Estimates for ideal, clean interfaces

Co(0001) on Si₃N₄(101̄0) (β-silicon nitride structure) / surrogate r²SCAN+rVV10 (remark: this method failed its lab check) / work of separation W_sep: 2.56 J/m2
NiAl(110) on TiAl-ended Ti3AlN(001) (antiperovskite structure) / surrogate r²SCAN+rVV10 (remark: this method has passed no lab check, and failed one on pairs that react) / work of separation W_sep: 3.01 J/m2
Ni(100) [Fm3̄m] deposited on CaAl₄O₇(100) [C2/c] / surrogate r²SCAN+rVV10 (remark: this method failed a lab check: work of separation) / work of separation W_sep: 1.09 J/m2
ZrSi₂(021) [Cmcm] deposited on CuInSe₂(101) [I4̄2d] / surrogate r²SCAN+rVV10 (remark: this method failed a lab check: work of separation) / work of separation W_sep: 1.14 J/m2
Pm-3m FeNi3(111) on I-42d MgSiAs2(001) / surrogate r²SCAN+rVV10 (remark: this method failed a lab check: work of separation) / work of separation W_sep: 2.58 J/m2
BaPd(111) [Cmcm] deposited on Ti₅Si₃(101̄0) [P6₃/mcm] / surrogate r²SCAN+rVV10 / work of separation W_sep: 2.21 J/m2
Hf₃Ge₂(100) [P4/mbm] deposited on Ba₃SnO(110) [Pm3̄m] / surrogate r²SCAN+rVV10 / work of separation W_sep: 1.28 J/m2
P-3m1 AgScSe2(0001) on P63/m Sr3GaN3(0001) / surrogate r²SCAN+rVV10 / work of separation W_sep: 1.46 J/m2
Cu₃Ge(100) [Pmmn] deposited on LaZn(111) [Pm3̄m] / surrogate r²SCAN+rVV10 / work of separation W_sep: 2.23 J/m2
Pmmn TaNi3(100) on I-42d CuBSe2(103) / surrogate r²SCAN+rVV10 (remark: this method failed a lab check: work of separation) / work of separation W_sep: 2.09 J/m2
R-3m MgAl2Se4(0001) on Cmcm InVO4(010) / surrogate r²SCAN+rVV10 / work of separation W_sep: 0.3 J/m2
Cu3Au(111) on TiSi(210) (FeB structure) / surrogate r²SCAN+rVV10 (remark: this method has passed no lab check, and failed one on pairs that react) / work of separation W_sep: 2.83 J/m2
AlB₂(101̄1) [P6/mmm] deposited on CdSe(0001)A [P6₃mc] / surrogate r²SCAN+rVV10 (remark: this method failed a lab check: work of separation) / work of separation W_sep: 0.67 J/m2
HoTl(111) [Pm3̄m] deposited on MgMoN₂(101̄0) [P6₃/mmc] / surrogate r²SCAN+rVV10 (remark: this method failed a lab check: work of separation) / work of separation W_sep: 2.18 J/m2
Hf₃Te₂(001) [I4/mmm] deposited on BaAl₂O₄(0001) [P6₃22] / surrogate r²SCAN+rVV10 (remark: this method failed a lab check: work of separation) / work of separation W_sep: 0.41 J/m2
ThTe(110) [Pm3̄m] deposited on MoO₃(100) [Pnma] / surrogate r²SCAN+rVV10 (remark: this method failed a lab check: work of separation) / work of separation W_sep: 2.65 J/m2
Ti₅Si₃(0001) [P6₃/mcm] deposited on WN(0001) [P6̄m2] / surrogate r²SCAN+rVV10 / work of separation W_sep: 5.9 J/m2
SrRuO₃(100) [Pnma] deposited on FePt(001) [P4/mmm] / surrogate r²SCAN+rVV10 / work of separation W_sep: 2.51 J/m2
Fd-3m LaNi2(110) on P-6m2 MoP(10-11) / surrogate r²SCAN+rVV10 / work of separation W_sep: 3.18 J/m2
ScS(100) [Fm3̄m] deposited on Ba₃SnO(100) [Pm3̄m] / surrogate r²SCAN+rVV10 / work of separation W_sep: 1.22 J/m2
ZnSnSb₂(110) [I4̄2d] deposited on PbSb₂O₆(101̄1) [P3̄1m] / surrogate r²SCAN+rVV10 / work of separation W_sep: 0.9 J/m2
R-3m B6P(0001) on P63/mmc MgMoN2(0001) / surrogate r²SCAN+rVV10 / work of separation W_sep: 2.1 J/m2
TaSb₂(201̄) [C2/m] deposited on Rh(100) [Fm3̄m] / surrogate r²SCAN+rVV10 / work of separation W_sep: 3.3 J/m2
MoP(0001) [P6̄m2] deposited on MgV₂O₆(001) [C2/m] / surrogate r²SCAN+rVV10 (remark: this method failed a lab check: work of separation) / work of separation W_sep: 2.09 J/m2
NbIr₃(111) [Pm3̄m] deposited on Mg(101̄0) [P6₃/mmc] / surrogate r²SCAN+rVV10 / work of separation W_sep: 3.09 J/m2
RuB₂(001) [Pmmn] deposited on In(001) [I4/mmm] / surrogate r²SCAN+rVV10 / work of separation W_sep: 2.63 J/m2
Pm-3m NiAl(110) on Pm-3m PrMg(100) / surrogate r²SCAN+rVV10 / work of separation W_sep: 2.36 J/m2
BiOCl(001) [P4/nmm] deposited on Ho₂O₂Se(011̄1) [P3̄m1] / surrogate r²SCAN+rVV10 / work of separation W_sep: 0.42 J/m2
Pnma NiGe(001) on P63/mmc Ru(0001) / surrogate r²SCAN+rVV10 / work of separation W_sep: 3.4 J/m2
Im-3m K(100) on P4/mmm Ba2Nb5O9(001) / surrogate r²SCAN+rVV10 / work of separation W_sep: 1.04 J/m2
Ba₃P₂O₈(0001) [R3̄m] deposited on CaS(100) [Fm3̄m] / surrogate r²SCAN+rVV10 / work of separation W_sep: 0.37 J/m2
HfO₂(010) [Pbca] deposited on BiGaO₃(100) [Pcca] / surrogate r²SCAN+rVV10 / work of separation W_sep: 2.24 J/m2